A machine-learned model estimated all of the following values to approximate the stated functional; they are not calculations or measurements. Some random noise has been added.

Density functional theory with ML-HSE06 hybrid DFT puts the binding energy (positive if they attract) (between neutral defects) for Cl on Se's site next to interstitial Cu in 2H-WSe2 (P63/mmc) at about 0.5 eV.
Modelling Ge_In-Si_P in zincblende InP (#216) with ML-HSE06 hybrid DFT, one finds that the binding energy (neutral defects, energy cost of separating the pair) is 1.7 eV.
Entry for Fe on Ge(110) with Sn substituting for Ge at the interface (remark: an idealized interface): ML-r2SCAN meta-GGA segregation energy (dopant energy at the best interface site minus that inside the semiconductor) = 0.1 eV.
ML-r2SCAN meta-GGA predicts the relaxed separation work (lower of the values for leaving the impurity on the film or on the substrate) for Au(001) deposited over an amount of B equivalent to 0.78 ML on HfSiO₄(100) (zircon structure) (remark: not checked against measurements) to be 0.70 J/m2.
The binding energy for neutral defects (positive = bound) obtained with ML-HSE06 hybrid DFT for the germanium-aluminum pair (Ge_Si–Al_i) in diamond cubic elemental silicon (Fd-3m) is about 0.3 eV.
If you need the dopant segregation energy for Ag at an interstitial site at the interface of BaGe₆ (relaxed from COD 4341768) on Si(100) (remark: an idealized interface), ML-r2SCAN meta-GGA gives about -2.2 eV.
If ML-HSE06 hybrid DFT is used for a zinc–chlorine defect pair (Zn_Ge–Cl_i) in Ge, the resulting binding energy Eb (neutral defects, isolated defects minus complex) is 0.64 eV.
Next is the Ir(111)/YF₃(111) (β-YF3 structure) boundary decorated with 12.6 Cl atoms per square nanometre (remark: this method failed a lab check: a work of adhesion's change between two substrates), where ML-r²SCAN+rVV10 puts the work of separation (relaxed separated slabs minus the joined interface, per unit area, with the impurity on its preferred side) at about 0.6 J/m2.
Density functional theory with ML-r²SCAN+rVV10 puts the film-substrate work of separation (including relaxation, with the impurity remaining on the surface where it is more stable) for the interface between Cu(111) and TiO2-terminated SrTiO₃(001) (cubic perovskite structure) containing 10.5 H atoms per square nanometre (remark: this method failed a lab check: a work of adhesion's change between two substrates) at 0.8 J/m2.
Turning to oxygen-site fluorine next to a hydrogen interstitial defect in zircon-type ZrSiO4, the ML-HSE06 hybrid DFT pairing energy (neutral pair from neutral constituents, energy released on pairing) amounts to 0.08 eV.
